The following values are all machine-learning estimates of the named functional's results, rather than calculations or measurements. Some random noise has been added.

[ML-predicted HSE] The binding energy (energy released on pairing) for neutral pair from neutral constituents for the bromine–arsenic complex (BrO–AsO) in zircon-type ZrSiO$_4$ is 4.2 eV.
The predicted minimum segregation energy (interface minus semiconductor interior, at the most favourable site) for tin on silicon (001) with one Cl atom in an interstitial position at the interface (remark: an idealized interface), using ML-predicted r²SCAN, is about -4.72 eV.
When a film of iridium (111) on rutile-type ruthenium dioxide (101) with 11.3 atoms/nm² of H at the interface (remark: this method has passed no lab check, and failed one on pairs that react) is treated with ML-predicted r²SCAN+rVV10, the relaxed separation work is 1.5 J/m^2.
At the ML-predicted r²SCAN+rVV10 level, the interfacial work of separation for the gold (001)/indium oxide (110) (bixbyite type) interface after the addition of 1.4e15 atoms/cm² of C (remark: this method failed a lab check: a work of adhesion's change between two substrates) is 0.77 J/m^2.
Checked the ML-predicted HSE binding energy (positive if they attract) (between neutral defects) for a Pd substitutional complexed with a Zn substitutional in cubic diamond (carbon) and got 3.0 eV.
Entry for a pair made of vanadium on the gallium site and a manganese interstitial in gallium nitride (GaN): ML-predicted HSE binding energy of the complex (neutral defects, positive means attraction) = about 1.47 eV.
In the case of Al on the Si sublattice at the junction of Ni₃Sn₄ and silicon (001) (remark: an idealized interface), the segregation energy (energy change on moving the dopant from inside the semiconductor to its most stable interface site) from ML-predicted r²SCAN is -1.3 eV.
Note that the ML-predicted r²SCAN solute segregation energy (energy with the dopant at its preferred interface site less that with it in the semiconductor) for the amorphous hafnium silicate/silicon (001) interface with an interstitial Ag atom (remark: an idealized interface; a learned potential made the glass) is -0.6 eV.
For indium (101) on La-terminated X1 oxyorthosilicate-type lanthanum oxyorthosilicate (010) with C impurities at 7.3e14 cm⁻² where the two meet (remark: this method failed a lab check: a work of adhesion's change between two substrates), we find the ML-predicted r²SCAN+rVV10 impurity-modified work of separation to be about 0.6 J/m^2.
Estimated interface segregation energy for the niobium monoxide (relaxed from COD 1010410)/silicon (111) heterointerface hosting one Pt atom in an interstitial position (remark: an idealized interface) (ML-predicted r²SCAN): -1.12 eV.
The ML-predicted HSE data give the total binding energy (energy released on assembling the neutral cluster from isolated neutral defects) for a single Zn2Se2V defect in Si as about 8.9 eV.
Question: For the molybdenum (110)/X1 oxyorthosilicate-type lanthanum oxyorthosilicate (1̄01) interface with F impurities at 3.5e14 cm⁻² (remark: not checked against measurements), what is the work of separation (relaxed separated slabs minus the joined interface, per unit area, with the impurity on its preferred side) in ML-predicted r²SCAN? Answer: 0.8 J/m^2.
If ML-predicted r²SCAN is used for an interface between barium monosilicide and silicon (001) containing a single Zn interstitial (remark: an idealized interface), the resulting bulk-to-interface segregation energy is about -2.03 eV.
We report the ML-predicted HSE pair binding energy (> 0 is attractive) for neutral pair from neutral constituents for a cobalt–magnesium defect pair (Co_Hf–Mg_Hf) in hafnium oxide (Pca2₁) as 0.5 eV.
The ML-predicted r²SCAN bulk-to-interface segregation energy for an interstitial B atom at the buried interface of ZrW₂-covered silicon (001) (remark: an idealized interface) is -3.6 eV.
If you need the binding energy Eb (neutral defects, isolated defects minus complex) for S on N's site next to interstitial Nb in wurtzite GaN (P63mc), ML-predicted HSE gives about 0.5 eV.
